Surrogate-model predictions for possibly hypothetical materials (not first-principles results):

Calculations on MgMo on amorphous HfO2 with 4.5 O/nm² between them with ML-DFT (r2SCAN) (remark: a learned potential made the glass) yield an unrelaxed work of separation of 3.14 J/m^2.